{"formula": "PtMgF6", "sg": "R-3, no. 148", "case": "(01-12) face", "xc": "ML-r²SCAN", "ionization potential (IP) [eV]": 8.9}
{"formula": "lithium bromide (100)/Ba2ZnN2(001) heterostructure", "xc": "ML-r²SCAN+rVV10 with HSE06 band edges", "VBO (film relative to the substrate) [eV]": -3.0}